1. Cu1 F4 N1 S1 [Cc], (1 1 -2) facet: ML-r2SCAN+U E_vac − E_VBM 7.42 eV
2. Ca2 O1 P2 Sr2 [I4/mmm], (0 0 1) facet: ML-r2SCAN+rVV10 E_vac − E_VBM 2.87 eV
3. anhydrous zinc sulfate (ZnSO4) [I-4], (1 0 0) facet: ML-r2SCAN+rVV10 E_vac − E_VBM 8.73 eV
4. Be10 Mg5 Se6 Te9 [Imm2], (1 0 0) facet: ML-r2SCAN+rVV10 E_vac − E_VBM 5.77 eV